Throughout this document, values are a machine-learned model's estimates of what the named functional would produce, not calculations or measurements. Some random noise has been added.

The short answer is that the ML-estimated HSE06 neutral-pair binding energy (positive when the pair is more stable than its separate neutral parts) for S occupying one C site and one Cu atom in an interstitial position side by side in 4H-SiC is 0.4 eV.
What does ML-estimated r2SCAN give for the relaxed work of separation of the Ir(111)/ZnO(10-10) (wurtzite structure) interface after the addition of Cl at a coverage of 0.38 ML (remark: not checked against measurements)? about 0.26 J/m².
With ML-estimated HSE06, the neutral-pair binding energy (positive when the pair is more stable than its separate neutral parts) for one Au atom in place of a host Ge atom with a single Ta interstitial as its nearest neighbour in germanium is 1.9 eV.
ML-estimated HSE06 puts the incremental binding energy (separate cluster and interstitial minus the combined complex, all neutral) for a vacancy decorated with three Te on adjacent substitutional sites in Ge with an extra S atom between lattice sites attached at about 1.42 eV.
For the relaxed work of adhesion of Pt(111) on wolframite-type InTaO4(-111) with C impurities at 6.3e14 cm⁻² where the two meet (remark: not checked against measurements), ML-estimated r2SCAN yields about 0.8 J/m2.
The ML-estimated r2SCAN result for the segregation energy per atom (most stable interface position minus a position inside the semiconductor) of one Cl atom in an interstitial position where ErGa3 (relaxed from COD 1525486) meets Ge(001) (remark: an idealized interface) is -4.6 eV.
The ML-estimated r2SCAN value of the solute segregation energy (energy with the dopant at its preferred interface site less that with it in the semiconductor) for the Ag interstitial at the interface of Ge(110) with an overlayer of WSi2 (remark: an idealized interface) is about -2.0 eV.
The film-substrate work of separation (including relaxation, with the impurity remaining on the surface where it is more stable) that ML-estimated r2SCAN+rVV10 assigns to the Ag(001)/Sc2O3(110) (bixbyite structure) interface with F impurities at 1.1e15 cm⁻² (remark: this method failed a lab check: a work of adhesion's change between two substrates) is 1.6 J/m2.
According to ML-estimated r2SCAN, the relaxed separation energy per unit area for Pt(111) in contact with Ga-ended 211 MAX-type Ti2GaC(0001) across an interface containing O impurities at 1.1e15 cm⁻² (remark: not checked against measurements) equals 2.0 J/m2.
We report the ML-estimated r2SCAN minimum segregation energy (interface minus semiconductor interior, at the most favourable site) for a single Ni interstitial sitting between the LaSi2 (ThSi2 type) film and the Ge(001) surface (remark: an idealized interface) as -2.2 eV.
In this work, the binding energy (cost of moving the two defects far apart, all species neutral) for an interstitial Mo atom and substitutional Cl on the C site on neighbouring sites in SiC (F-43m) at the ML-estimated HSE06 level is 1.7 eV.
System: the Cu_i defect and the Co_i defect on neighbouring sites in bulk 2H-WS2; functional: ML-estimated HSE06; defect-pair binding energy (all species neutral, positive for attraction): about 0.84 eV.
Note on a single Zn interstitial at the junction of La5Si3 and Ge(001) (remark: an idealized interface): segregation energy (final minus initial energy as the dopant leaves the semiconductor interior for the best interface site) with ML-estimated r2SCAN is about -2.31 eV.
Note that the ML-estimated r2SCAN interface segregation energy for the Mo_i defect at an interface site in the Nb3Ga2/Si(110) stack (remark: an idealized interface) is -3.0 eV.
